Within ML-r2SCAN+rVV10, silver-germanium-tellurium-selenium glass (44 at.% Ag, 17 at.% Ge, 29 at.% Te and 10 at.% Se) (remark: a learned potential made the glass) is found to have a Young's modulus of 36.6 GPa.
amorphous Y86In8Al6 oxide was studied in ML-r2SCAN (remark: a learned potential made the glass), where its static dielectric constant equals 17.8.
A Te antisite on the Ga site in chalcopyrite silver gallium ditelluride was studied in ML-HSE06 (remark: further charges may be stable), where its transition level above valence band (0/-1) equals 0.65 eV.
Within ML-r2SCAN+U, TaSnMo3P4O18 in P-31c is found to have an electron effective mass of 7.8 m_e.
ML α-In2Se3 (tetrahedral In down) supported on Y(0001) was studied in ML-r2SCAN+rVV10 with HSE06 band edges (remark: this method failed a lab check), where its electron barrier equals 0.39 eV.
Within ML-r2SCAN+U and HSE06, Na2Co(CO3)2 in P-1 is found to have an electronic permittivity of 2.57.
Within ML-r2SCAN, a neutral vacancy on the Se sublattice in PtSe in No. 84 (Se-rich) is found to have a formation energy of 3.69 eV.
Fm-3m MgO(100) on Cmcm CaSO4(010) was studied in ML-r2SCAN+rVV10 (remark: this method failed a lab check), where its work of separation equals 0.42 J/m².
the C49 ZrSi2(010)/orthorhombic SrSnO3(001) contact was studied in ML-r2SCAN+rVV10 with HSE06 band edges (remark: this method failed a lab check), where its electron barrier equals -0.10 eV.
Within ML-r2SCAN, indium-germanium-sulfur glass (17 at.% In, 38 at.% Ge and 45 at.% S) (remark: a learned potential made the glass) is found to have a static dielectric constant of 23.8.
BaO8V2Zr in No. 119 was studied in ML-r2SCAN, where its estimated band gap equals 2.93 eV.
La3Nd3Al4Fe2O18 in Amm2 was studied in ML-r2SCAN+U, where its shear modulus equals 115 GPa.
Al2Ge2Zr3 in No. 166 was studied in ML-PBEsol, where its shear modulus equals 67 GPa.
the NaTaO3/KTaO3 heterojunction, coherently strained to (001)-oriented Ba0.5Sr0.5TiO3 was studied in an ML model of a dielectric-dependent hybrid+SOC (remark: this method failed a lab check), where its electron barrier from the first layer into the second equals -0.39 eV.
Within ML-r2SCAN, a crystalline TiC gate on amorphous ZrO2, with 2 interfacial O atoms per nm² (remark: a learned potential made the glass) is found to have a unrelaxed work of separation of 4.61 J/m².
the Rh(001)–berlinite-type GaPO4(01−12) interface was studied in ML-r2SCAN+rVV10 with HSE06 band edges, where its electron barrier equals 2.71 eV.